Properties predicted by machine learning for real and hypothetical materials (not calculations).

SrB$_2$S$_4$(130) in I4/m, no. 87 by ML-r2SCAN+rVV10 => γ$_{surf}$ 0.40 J m⁻²
Ni$_4$SnSe$_8$(110) in F-43m, no. 216 by ML-r2SCAN => γ$_{surf}$ 0.41 J m⁻²